Machine-learning estimates, not calculations

Task: estimate the surrogate HSE06 hybrid DFT result for a magnesium dopant on an indium site neighboring a scandium dopant on an indium site in bixbyite diindium trioxide (space group Ia-3).
Answer: pair binding energy (> 0 is attractive) for Fermi level at the host's own trapped hole's level 0.23 eV

Task: estimate the ML-predicted HSE06 hybrid DFT result for a fluorine dopant on an oxygen site neighboring interstitial iron in hafnon (hafnium(IV) silicate).
Answer: pair binding energy (> 0 is attractive) for F_{O}^• + Fe_{i}^× -> (F_{O}–Fe_{i})^• 0.51 eV

Q: What does estimated HSE06 hybrid DFT give for a tantalum dopant on an indium site neighboring a phosphorus-site vacancy in InP (indium monophosphide)?
A: The pair binding energy (> 0 is attractive) for Ta_{In}^•• + V_{P}^• -> (Ta_{In}–V_{P})^••• is -0.42 eV.

Task: estimate the ML-predicted HSE06 hybrid DFT result for tin at a substitutional site neighboring interstitial cobalt in Ge (germanium).
Answer: pair binding energy (> 0 is attractive) for Sn_{Ge}^× + Co_{i}^• -> (Sn_{Ge}–Co_{i})^• -0.02 eV

Task: estimate the ML-HSE06 hybrid DFT result for germanium at a substitutional site neighboring tungsten at a substitutional site in C (carbon) (space group Fd-3m).
Answer: pair binding energy (> 0 is attractive) for Ge_{C}^× + W_{C}^•• -> (Ge_{C}–W_{C})^•• -0.68 eV

Q: What does ML-predicted HSE06 hybrid DFT give for a beryllium dopant on a boron site neighboring interstitial oxygen in h-boron nitride (space group P63/mmc)?
A: The pair binding energy (> 0 is attractive) for Be_{B}′ + O_{i}′′ -> (Be_{B}–O_{i})′′′ is -0.87 eV.

Q: What does surrogate HSE06 hybrid DFT give for a cadmium dopant on a scandium site neighboring a tungsten dopant on a scandium site in bixbyite scandium sesquioxide?
A: The pair binding energy (> 0 is attractive) for Cd_{Sc}′ + W_{Sc}^• -> (Cd_{Sc}–W_{Sc})^× is 0.4 eV.

Task: estimate the ML-HSE06 hybrid DFT result for a beryllium dopant on an aluminum site neighboring an oxygen self-interstitial in α-aluminum(III) oxide.
Answer: pair binding energy (> 0 is attractive) for E_F at midgap 0.65 eV

Task: estimate the surrogate HSE06 hybrid DFT result for an oxygen-site vacancy neighboring interstitial iron in quartz (silicon(IV) oxide) (space group P3221).
Answer: pair binding energy (> 0 is attractive) for V_{O}′ + Fe_{i}′ -> (V_{O}–Fe_{i})′′ 1.17 eV

Task: estimate the ML-predicted HSE06 hybrid DFT result for a phosphorus dopant on a gallium site neighboring a silicon dopant on an arsenic site in GaAs (gallium monoarsenide).
Answer: pair binding energy (> 0 is attractive) for E_F at the CBM 0.44 eV

Q: What does surrogate HSE06 hybrid DFT give for a selenium dopant on an oxygen site neighboring a zirconium dopant on a hafnium site in monoclinic hafnium(IV) oxide (space group P21/c)?
A: The pair binding energy (> 0 is attractive) for Se_{O}^× + Zr_{Hf}^× -> (Se_{O}–Zr_{Hf})^× is 0.06 eV.

Task: estimate the ML-estimated HSE06 hybrid DFT result for a molybdenum dopant on a gallium site neighboring interstitial cobalt in monoclinic gallium sesquioxide.
Answer: pair binding energy (> 0 is attractive) for neutral pair from neutral constituents 0.12 eV

Task: estimate the surrogate HSE06 hybrid DFT result for a hafnium dopant on an aluminum site neighboring an aluminum self-interstitial in AlN (aluminium nitride).
Answer: pair binding energy (> 0 is attractive) for Hf_{Al}^• + Al_{i}^•• -> (Hf_{Al}–Al_{i})^••• -0.51 eV

Task: estimate the ML-predicted HSE06 hybrid DFT result for Sn on Zr's site next to W on Zr's site in monoclinic ZrO2 (space group P21/c).
Answer: pair binding energy (> 0 is attractive) for Sn_{Zr}′′ + W_{Zr}^× -> (Sn_{Zr}–W_{Zr})′′ 0.12 eV

Task: estimate the ML-HSE06 hybrid DFT result for B on Cd's site next to F on Te's site in zinc-blende CdTe (space group F-43m).
Answer: pair binding energy (> 0 is attractive) for B_{Cd}^• + F_{Te}′ + 2 e⁻ -> (B_{Cd}–F_{Te})′′ 0.67 eV

Task: estimate the ML-predicted HSE06 hybrid DFT result for Sb on Sn's site next to Te on O's site in rutile SnO2 (space group P42/mnm).
Answer: pair binding energy (> 0 is attractive) for Sb_{Sn}^• + Te_{O}^•••••• -> (Sb_{Sn}–Te_{O})^••••••• -1.56 eV

Q: What does estimated HSE06 hybrid DFT give for an aluminum dopant on a zinc site neighboring a sulfur dopant on an oxygen site in ZnO (zinc monoxide)?
A: The pair binding energy (> 0 is attractive) for E_F at midgap is -0.33 eV.

Task: estimate the ML-HSE06 hybrid DFT result for Be on Zn's site next to Re on In's site in InGaZnO4 (space group P2/m) (an ordered alloy).
Answer: pair binding energy (> 0 is attractive) for neutral pair from neutral constituents 0.03 eV

Task: estimate the surrogate HSE06 hybrid DFT result for a calcium dopant on a lanthanum site neighboring a niobium dopant on a lanthanum site in hexagonal lanthanum sesquioxide (space group P-3m1).
Answer: pair binding energy (> 0 is attractive) for neutral pair from neutral constituents 3.53 eV

Q: What does ML-estimated HSE06 hybrid DFT give for a gallium dopant on a tungsten site neighboring interstitial copper in 2H-tungsten(IV) selenide?
A: The pair binding energy (> 0 is attractive) for E_F at the CBM is 1.19 eV.

Q: What does surrogate HSE06 hybrid DFT give for a carbon dopant on a gallium site neighboring a sulfur dopant on an antimony site in GaSb (gallium(III) antimonide)?
A: The pair binding energy (> 0 is attractive) for neutral pair from neutral constituents is 1.1 eV.

Task: estimate the surrogate HSE06 hybrid DFT result for an arsenic dopant on a nitrogen site neighboring a strontium dopant on a silicon site in Si2N2O (disilicon dinitride oxide) (space group Cmc21).
Answer: pair binding energy (> 0 is attractive) for As_{N}^× + Sr_{Si}′ -> (As_{N}–Sr_{Si})′ 1.59 eV

Q: What does ML-estimated HSE06 hybrid DFT give for a scandium dopant on a copper site neighboring a tungsten dopant on a copper site in Cu2O (red copper oxide) (space group Pn-3m)?
A: The pair binding energy (> 0 is attractive) for neutral pair from neutral constituents is 0.47 eV.

Task: estimate the ML-estimated HSE06 hybrid DFT result for a tin dopant on a carbon site neighboring interstitial nitrogen in 4H-carborundum.
Answer: pair binding energy (> 0 is attractive) for Sn_{C}^× + N_{i}′ -> (Sn_{C}–N_{i})′ 0.06 eV